Q: What does ML-r2SCAN with HSE06's shift give for amorphous Sr0.08As0.15Se0.77 (remark: a learned potential made the glass; this method failed a lab check)?
A: The predicted E_Tauc is 1.55 eV.

Task: estimate the ML-r2SCAN with HSE06's shift result for amorphous Ge0.17Si0.12Te0.66Se0.05 (remark: a learned potential made the glass; this method failed a lab check).
Answer: predicted E_Tauc 0.71 eV

Q: What does ML-r2SCAN with HSE06's shift give for amorphous Si62B33Ge5 oxide (remark: a learned potential made the glass; this method failed a lab check)?
A: The predicted E_Tauc is 7.11 eV.

Q: What does ML-r2SCAN with HSE06's shift give for amorphous W0.62Ta0.38O2.81 (remark: a learned potential made the glass; this method failed a lab check)?
A: The predicted E_Tauc is 4.05 eV.

Q: What does ML-r2SCAN with HSE06's shift give for Al17.4Si16.3Li5O61.2 glass (remark: a learned potential made the glass; this method failed a lab check)?
A: The predicted E_Tauc is 6.32 eV.

Q: What does ML-r2SCAN with HSE06's shift give for amorphous Sb0.03Te0.4S0.57 (remark: a learned potential made the glass; this method failed a lab check)?
A: The predicted E_Tauc is 0.82 eV.

Task: estimate the ML-r2SCAN with HSE06's shift result for amorphous Hf52Si28Y20 oxynitride with 6% N (remark: a learned potential made the glass; this method failed a lab check).
Answer: predicted E_Tauc 4.99 eV

Q: What does ML-r2SCAN with HSE06's shift give for amorphous Ti0.52Nb0.3Ge0.18O2.15 (remark: a learned potential made the glass; this method failed a lab check)?
A: The predicted E_Tauc is 4.15 eV.

Task: estimate the ML-r2SCAN with HSE06's shift result for amorphous Si65Sr25Al10 oxide (remark: a learned potential made the glass; this method failed a lab check).
Answer: predicted E_Tauc 6.43 eV

Q: What does ML-r2SCAN with HSE06's shift give for amorphous Zr0.7Ta0.26Zn0.04O2.09 (remark: a learned potential made the glass; this method failed a lab check)?
A: The predicted E_Tauc is 4.89 eV.

Q: What does ML-r2SCAN with HSE06's shift give for amorphous Al0.36Zn0.28Te0.36 (remark: a learned potential made the glass; this method failed a lab check)?
A: The predicted E_Tauc is 1.76 eV.

Q: What does ML-r2SCAN with HSE06's shift give for amorphous Al0.67Si0.17Ca0.16O1.505 (remark: a learned potential made the glass; this method failed a lab check)?
A: The predicted E_Tauc is 5.87 eV.

Task: estimate the ML-r2SCAN with HSE06's shift result for amorphous Ge0.25As0.18Sb0.28Se0.29 (remark: a learned potential made the glass; this method failed a lab check).
Answer: predicted E_Tauc 0.53 eV

Task: estimate the ML-r2SCAN with HSE06's shift result for amorphous SiMgOxNy (Si:Mg = 83:17, O:N = 51:49) (remark: a learned potential made the glass; this method failed a lab check).
Answer: predicted E_Tauc 5.16 eV

Task: estimate the ML-r2SCAN with HSE06's shift result for amorphous Ni53In27Te20 oxide (remark: a learned potential made the glass; this method failed a lab check).
Answer: predicted E_Tauc 3.19 eV

Q: What does ML-r2SCAN with HSE06's shift give for amorphous Zr0.65Sr0.35O1.65 (remark: a learned potential made the glass; this method failed a lab check)?
A: The predicted E_Tauc is 5.26 eV.

Task: estimate the ML-r2SCAN with HSE06's shift result for amorphous Sb33Ag16Ge51 (remark: a learned potential made the glass; this method failed a lab check).
Answer: predicted E_Tauc 0.27 eV

Q: What does ML-r2SCAN with HSE06's shift give for Si26.8Ti3.7Al3.4O66.1 glass (remark: a learned potential made the glass; this method failed a lab check)?
A: The predicted E_Tauc is 4.80 eV.

Q: What does ML-r2SCAN with HSE06's shift give for amorphous Y36Ta31Hf29Sr4 oxide (remark: a learned potential made the glass; this method failed a lab check)?
A: The predicted E_Tauc is 5.05 eV.

Task: estimate the ML-r2SCAN with HSE06's shift result for amorphous Ta0.5La0.41Li0.09O1.91 (remark: a learned potential made the glass; this method failed a lab check).
Answer: predicted E_Tauc 5.06 eV

Task: estimate the ML-r2SCAN with HSE06's shift result for amorphous Zr47Bi41Co12 oxide (remark: a learned potential made the glass; this method failed a lab check).
Answer: predicted E_Tauc 3.63 eV

Task: estimate the ML-r2SCAN with HSE06's shift result for amorphous Hf67Sr33 oxide (remark: a learned potential made the glass; this method failed a lab check).
Answer: predicted E_Tauc 5.50 eV

Task: estimate the ML-r2SCAN with HSE06's shift result for amorphous Y69Zr19B12 oxynitride with 32% N (remark: a learned potential made the glass; this method failed a lab check).
Answer: predicted E_Tauc 3.54 eV

Q: What does ML-r2SCAN with HSE06's shift give for amorphous HfBiZrOxNy (Hf:Bi:Zr = 76:18:6, O:N = 78:22) (remark: a learned potential made the glass; this method failed a lab check)?
A: The predicted E_Tauc is 3.37 eV.